Estimated by a model fitted to DFT

1. cubic RbCaF3(100) with an AlB2-type YSi2(10-10) overlayer: surrogate r2SCAN+rVV10 (remark: this method failed a lab check: work of separation) work of separation 0.42 J/m²
2. Pm-3m FeNi3(110) on P4/mcc NbTe4(100): surrogate r2SCAN+rVV10 work of separation 2 J/m²
3. rhombohedral KDyS2(0001) with a cubic K2PdCl6(111) overlayer: surrogate r2SCAN+rVV10 work of separation 0.47 J/m²
4. rhombohedral Ba2NF(10-14) with a cubic SiGe(110) overlayer: surrogate r2SCAN+rVV10 work of separation 1.38 J/m²
5. tetragonal BaHI(001) with a trigonal La2O2S(0001) overlayer: surrogate r2SCAN+rVV10 work of separation 0.21 J/m²
6. P63/mmc PdTe(10-10) on R-3m KPrO2(10-14): surrogate r2SCAN+rVV10 (remark: this method failed a lab check: work of separation) work of separation 0.54 J/m²
7. NiAl(110)/N-terminated MoN(11−20) (δ-MoN type): surrogate r2SCAN+rVV10 (remark: this method has passed no lab check, and failed one on pairs that react) work of separation 1.63 J/m²
8. orthorhombic PbZrO3(001) with a CrB-type NiB(010) overlayer: surrogate r2SCAN+rVV10 (remark: this method failed a lab check: work of separation) work of separation 1.71 J/m²